- V3Sc on amorphous SiO2: ML-r²SCAN (remark: a learned potential made the glass) W$_{sep}$ (unrelaxed) 3.1 J m-2
- crystalline Zr$_3$Ta electrode on zirconia: ML-r²SCAN (remark: a learned potential made the glass) W$_{sep}$ (unrelaxed) 4.3 J m-2
- Cr$_3$Sb electrode on silica: ML-r²SCAN (remark: a learned potential made the glass) W$_{sep}$ (unrelaxed) 0.1 J m-2
- crystalline Ta$_3$SiC$_4$ electrode on alumina: ML-r²SCAN (remark: a learned potential made the glass) W$_{sep}$ (unrelaxed) 1.3 J m-2
- Pt$_3$Sn electrode on hafnium oxide, with 4.5 interfacial O atoms per nm²: ML-r²SCAN (remark: a learned potential made the glass) W$_{sep}$ (unrelaxed) 2.6 J m-2
- Hf$_3$Au electrode on alumina: ML-r²SCAN (remark: a learned potential made the glass) W$_{sep}$ (unrelaxed) 3.2 J m-2
- Pt3Ni on amorphous ZrO2 with 2 O/nm² between them: ML-r²SCAN (remark: a learned potential made the glass) W$_{sep}$ (unrelaxed) 2.1 J m-2
- largely disordered Co$_3$W electrode on zirconia: ML-r²SCAN (remark: a learned potential made the glass) W$_{sep}$ (unrelaxed) 2.7 J m-2